Output of a DFT surrogate for known or invented materials (not calculations)

With ML-r2SCAN, we obtain for the neutral Co vacancy in MgCoSb in F-43m, #216 a change of the net moment by a vacancy of 0.918 μB.